* CuMnGa4Se8 [P-4]: ML-HSE06 estimated VBM–CBM gap 0.11 eV
* Ca4Sb2S [I-42d]: ML-HSE06 estimated VBM–CBM gap 1.75 eV
* monoclinic Na3S6Sc2Tl [C2/m]: ML-GW (G0W0@r2SCAN) estimated VBM–CBM gap 2.32 eV
* monoclinic GdHSe2 [P21/c]: ML-HSE06 estimated VBM–CBM gap 2.43 eV
* trigonal F6Li2Pu [P-31m]: ML-HSE06 estimated VBM–CBM gap 3.90 eV
* monoclinic Cr5O16Sb2 [Pc]: ML-HSE06 estimated VBM–CBM gap 2.14 eV
* rhombohedral CaSr4Te8Y3 [R-3m]: ML-HSE06 estimated VBM–CBM gap 0.00 eV
* trigonal MgO6Zr3 [P-3m1]: ML-HSE06 estimated VBM–CBM gap 0.57 eV
* orthorhombic CaGeIn2N4 [Cmcm]: ML-HSE06 estimated VBM–CBM gap 1.89 eV
* orthorhombic CsORb [Pnma]: ML-HSE06 estimated VBM–CBM gap 2.81 eV
* tetragonal BaSeSn2Y [P4/nmm]: ML-HSE06 estimated VBM–CBM gap 0.00 eV
* cubic Be4O7W [F-43m]: ML-HSE06 estimated VBM–CBM gap 3.92 eV
* orthorhombic HgNi3O14V4 [Pmna]: ML-HSE06 estimated VBM–CBM gap 3.53 eV
* LaWN3 [R3c]: ML-HSE06 estimated VBM–CBM gap 1.98 eV
* tetragonal Bi2O4Sr [I41]: ML-HSE06 estimated VBM–CBM gap 3.48 eV
* monoclinic GeO5Y2 [C2/c]: ML-DD-RSH-CAM with spin-orbit coupling estimated VBM–CBM gap 7.61 eV
* AgBiF4 [P4/mmm]: ML-HSE06 estimated VBM–CBM gap 3.83 eV
* monoclinic CuO7P2Rh [P21]: ML-HSE06 estimated VBM–CBM gap 1.92 eV
* orthorhombic Bi3Ga5Mn8S20 [Pbcm]: ML-GW (G0W0@HSE06) estimated VBM–CBM gap 2.38 eV
* KZrF5 [P-1]: ML-PBE0 estimated VBM–CBM gap 9.23 eV
* tetragonal AlBeO2 [I-42d]: ML-HSE06+D3 estimated VBM–CBM gap 0.67 eV
* orthorhombic AuCsOS2 [Cmmm]: ML-evGW0 estimated VBM–CBM gap 3.50 eV
* triclinic La6Mn3O14 [P1]: ML-HSE06 estimated VBM–CBM gap 1.84 eV
* tetragonal Ba2CuO6U [I4/mmm]: ML-HSE06 estimated VBM–CBM gap 3.32 eV
* monoclinic B8F32GdLiMg2 [C2/m]: ML-HSE06 estimated VBM–CBM gap 8.87 eV
* orthorhombic ordered Cs0.5K1.5Te [Pmc21]: ML-HSE06 estimated VBM–CBM gap 2.83 eV
* orthorhombic AuKNpS3 [Cmcm]: ML-HSE06 estimated VBM–CBM gap 1.87 eV
* orthorhombic CaF3Na [Pnma]: ML-HSE06 estimated VBM–CBM gap 8.97 eV
* trigonal F6InRbSn [P312]: ML-HSE06 estimated VBM–CBM gap 4.64 eV
* trigonal O26Ra7Sb2Sr16 [P-3m1]: ML-HSE06 estimated VBM–CBM gap 2.82 eV
* triclinic FeO28Ru3Sr12 [P1]: ML-HSE06 estimated VBM–CBM gap 0.41 eV
* monoclinic CaCdCl2O2Pb [Cm]: ML-HSE06 estimated VBM–CBM gap 4.05 eV